Q: What does ML-hybrid DFT (HSE06) give for the potassium aluminum phosphide K3Al2P3 (P2_1/m)?
A: The predicted band gap with spin-orbit coupling is 2.44 eV.

Task: estimate the ML-hybrid DFT (HSE06) result for Ge7H8O3 (P-1).
Answer: predicted band gap with spin-orbit coupling 2.89 eV

Task: estimate the ML-hybrid DFT (HSE06) result for the lanthanum yttrium silver fluoride LaY2Ag3F12 (P-6).
Answer: predicted band gap with spin-orbit coupling 4.73 eV

Q: What does ML-r2SCAN+rVV10 give for the thallium manganese chloride TlMnCl6 (R-3)?
A: The predicted band gap with spin-orbit coupling is 0.11 eV.

Task: estimate the ML-hybrid DFT (HSE06) result for Np2MnH20C4S6N12 (P-1).
Answer: predicted band gap with spin-orbit coupling 2.45 eV

Task: estimate the ML-r2SCAN+U result for the radium chromium niobium oxide Ra2CrNbO6 (Fm-3m).
Answer: predicted band gap with spin-orbit coupling 2.40 eV

Q: What does ML-hybrid DFT (HSE06) give for Ge2SiSe4 (P212121)?
A: The predicted band gap with spin-orbit coupling is 2.14 eV.

Task: estimate the ML-DFT (r2SCAN) result for Hg2Sb2O7 (Fd-3m).
Answer: predicted band gap with spin-orbit coupling 0.29 eV

Q: What does ML-r2SCAN+rVV10 give for the cesium silver mercury selenide CsAgHgSe2 (Cmme)?
A: The predicted band gap with spin-orbit coupling is 1.73 eV.

Q: What does ML-r2SCAN+rVV10 give for SrSbS2F (P4/nmm)?
A: The predicted band gap with spin-orbit coupling is 0.07 eV.

Task: estimate the ML-r2SCAN+rVV10 result for CaSn2GeS4 (P2/m).
Answer: predicted band gap with spin-orbit coupling 0.04 eV

Task: estimate the ML-hybrid DFT (HSE06) result for Li5LaNd3Te2IO18 (C2/c) (remark: 4f levels left out).
Answer: predicted band gap with spin-orbit coupling 4.13 eV